Estimates for ideal, clean interfaces

ML-r2SCAN+rVV10 run on TiSi(210) with an In(110) overlayer finished: ideal work of separation = 1.4 J m-2
ML-r2SCAN+rVV10 run on F-43m CdS(100) on C2/c NdB3O6(10-1) finished: ideal work of separation = 0.5 J m-2